Estimates for ideal, clean interfaces

{"compound": "hcp Os(10-11)/tetragonal V3B2(100) interface", "method": "ML-estimated r2SCAN+rVV10", "work of separation [J/m²]": 5.94}
{"compound": "hexagonal Nb2GaC(0001)/orthorhombic YFeO3(110) interface", "method": "ML-estimated r2SCAN+rVV10", "remark": "this method failed a lab check: work of separation", "work of separation [J/m²]": 3.18}
{"compound": "Pa-3 RuS2(100) on I-42m Cu2CdGeSe4(001)", "method": "ML-estimated r2SCAN+rVV10", "work of separation [J/m²]": 1}
{"compound": "D022 NbGa3(101)/hexagonal BaNiO3(10-10) interface", "method": "ML-estimated r2SCAN+rVV10", "remark": "this method failed a lab check: work of separation", "work of separation [J/m²]": 1.37}
{"compound": "cubic SrHg(100)/cubic ScSe(100) interface", "method": "ML-estimated r2SCAN+rVV10", "work of separation [J/m²]": 1.07}
{"compound": "fcc Pt(110)/cubic Rb2S(111) interface", "method": "ML-estimated r2SCAN+rVV10", "remark": "this method failed a lab check: work of separation", "work of separation [J/m²]": 0.94}
{"compound": "orthorhombic BaAg2(011)/hexagonal Dy(0001) interface", "method": "ML-estimated r2SCAN+rVV10", "work of separation [J/m²]": 1.49}
{"compound": "tetragonal BiOCl(001)/loellingite FeAs2(010) interface", "method": "ML-estimated r2SCAN+rVV10", "work of separation [J/m²]": 0.21}
{"compound": "orthorhombic KO(110)/cubic AlAs(110) interface", "method": "ML-estimated r2SCAN+rVV10", "work of separation [J/m²]": 0.86}
{"compound": "cubic Cu3TaS4(100)/scheelite CaWO4(001) interface", "method": "ML-estimated r2SCAN+rVV10", "work of separation [J/m²]": 0.78}
{"compound": "tetragonal YSi2(001)/cubic ZnS(100) interface", "method": "ML-estimated r2SCAN+rVV10", "remark": "this method failed a lab check: work of separation", "work of separation [J/m²]": 1.58}
{"compound": "P63/mmc La(0001) on P21/c La2SiO5(010)", "method": "ML-estimated r2SCAN+rVV10", "remark": "this method failed a lab check: work of separation", "work of separation [J/m²]": 1.14}
{"compound": "cubic TaN(100)/cubic BaTe(100) interface", "method": "ML-estimated r2SCAN+rVV10", "remark": "this method failed a lab check: work of separation", "work of separation [J/m²]": 0.77}
{"compound": "Pm-3m TiRu(111) on P63/mmc MoTe2(0001)", "method": "ML-estimated r2SCAN+rVV10", "remark": "this method failed a lab check: work of separation", "work of separation [J/m²]": 1.66}
{"compound": "cubic YZn(100)/cubic Ir(100) interface", "method": "ML-estimated r2SCAN+rVV10", "work of separation [J/m²]": 5}
{"compound": "TiSi2(111) [Fddd]/orthorhombic Y4C5(100) interface", "method": "ML-estimated r2SCAN+rVV10", "work of separation [J/m²]": 1.59}
{"compound": "chalcopyrite MgGeP2(100)/orthorhombic Zn2SnO4(011) [spinel (111)] interface", "method": "ML-estimated r2SCAN+rVV10", "work of separation [J/m²]": 2.58}
{"compound": "hexagonal Cr2AlC(0001)/cubic LaS(100) interface", "method": "ML-estimated r2SCAN+rVV10", "work of separation [J/m²]": 2.14}
{"compound": "monoclinic V2O5(001)/wurtz-stannite Cu2ZnSiS4(010) interface", "method": "ML-estimated r2SCAN+rVV10", "work of separation [J/m²]": 0.56}
{"compound": "cubic ZrN(100)/fluorite CaF2(110) interface", "method": "ML-estimated r2SCAN+rVV10", "remark": "this method failed a lab check: work of separation", "work of separation [J/m²]": 0.93}
{"compound": "tetragonal MoSi2(001)/orthorhombic BaPd(010) interface", "method": "ML-estimated r2SCAN+rVV10", "work of separation [J/m²]": 1.6}
{"compound": "P-3m1 Sc2C(10-10) on Fm-3m DyH2(111)", "method": "ML-estimated r2SCAN+rVV10", "work of separation [J/m²]": 1.56}
{"compound": "tetragonal TiAl3(112)/hexagonal NbN(10-11) interface", "method": "ML-estimated r2SCAN+rVV10", "work of separation [J/m²]": 3.24}
{"compound": "hexagonal Ti2AlC(0001)/hexagonal SrPd5(10-10) interface", "method": "ML-estimated r2SCAN+rVV10", "work of separation [J/m²]": 4.95}
{"compound": "hexagonal Hf5Ge3(0001)/bcc Nb(111) interface", "method": "ML-estimated r2SCAN+rVV10", "work of separation [J/m²]": 4.53}
{"compound": "MoSi2-type TaNi2(110)/trigonal Ta2C(10-10) interface", "method": "ML-estimated r2SCAN+rVV10", "work of separation [J/m²]": 5.13}
{"compound": "P-3m1 BaMg2P2(0001) on P-421m BaSe3(100)", "method": "ML-estimated r2SCAN+rVV10", "work of separation [J/m²]": 1.09}
{"compound": "Zr(0001) on a LaGaO3(120) substrate", "method": "ML-estimated r2SCAN+rVV10", "remark": "this method failed a lab check: a work of adhesion's change between two substrates", "work of separation [J/m²]": 2.94}
{"compound": "bcc K(111)/trigonal AgScSe2(0001) interface", "method": "ML-estimated r2SCAN+rVV10", "remark": "this method failed a lab check: work of separation", "work of separation [J/m²]": 1.21}
{"compound": "tetragonal MnF2(100)/tetragonal RbAgO(110) interface", "method": "ML-estimated r2SCAN+rVV10", "work of separation [J/m²]": 0.49}
{"compound": "fcc Rh(111)/cubic InP(110) interface", "method": "ML-estimated r2SCAN+rVV10", "remark": "this method failed a lab check: work of separation", "work of separation [J/m²]": 3.03}
{"compound": "Fm-3m Cu(111) on R-3m KErTe2(0001)", "method": "ML-estimated r2SCAN+rVV10", "remark": "this method failed a lab check: work of separation", "work of separation [J/m²]": 0.36}